These calculated values have been blurred a little, so none is exact

At the approximate HSE06 hybrid DFT level, Be on Al's site next to S on N's site in wurtzite AlN [P63mc] shows a (+1/0) thermodynamic transition level above the valence band edge of 0.11 eV.
According to approximate HSE06 hybrid DFT, the vacancy-silicon pair (V$_\text{La}$–Si$_\text{La}$) in A-lanthanum oxide (remark: the host may rearrange around Si_La–v_La(+1); Si_La–v_La can rearrange into a lower defect) has a (+1/-2) thermodynamic transition level above the valence band edge of 1.81 eV.
According to approximate HSE06 hybrid DFT, the vacancy-gallium pair (V$_\text{O}$–Ga$_\text{Zr}$) in monoclinic zirconia [P2$_1$/c] has a (+1/-1) thermodynamic transition level above the valence band edge of 3.83 eV.
According to approximate HSE06 hybrid DFT, Ca on Ga's site next to Mg on Ga's site in beta-Ga2O3 [C2/m] has a (-1/-2) thermodynamic transition level above the valence band edge of 0.44 eV.